Surrogate-model predictions

When P4/mmm CoPt(001) on Amm2 La4O4Se3(110) is calculated with ML-r2SCAN+rVV10 with HSE06 band edges (remark: this method failed a lab check), the Schottky barrier to the conduction band is 0.65 eV.